Estimates, from a fitted model

Columns: ML-estimated temperature of fusion [kelvin]; ML-estimated Debye temperature [K]
Ge3O7 (Pnma), 1300, 500
La4H4Ir, 1200, 220
Lu26Os8Sn9, 1800, 210
K3AlBr6, 750, 150
CaP2, 1400, 400
MnHf8, 1900, 200
TbZn11, 1100, 360
CsK6Te3Cl19, 870, 170
LaLiO2, 1900, 410
Cs3EuF6 (Fm-3m), 1200, 180
Cs3Cu2Cl7, 680, 140
Rb0.1Na0.9F, 1100, 440
In2Rh, 1200, 270
CsHo2H7 (P2_1/c), 1100, 270
Cs9Al2Ge3F27, 830, 200
SOF2, 160, 160
AuSbI6, 480, 100
Ag6Sb2PtO8, 1100, 220
MnSiIr, 1700, 350
TbTm3, 1600, 180
ScCl2 (P63/mmc), 1000, 250
Tl3GaTe5, 750, 130
MgSn, 780, 220
Al0.73Ga1.27O3, 2000, 670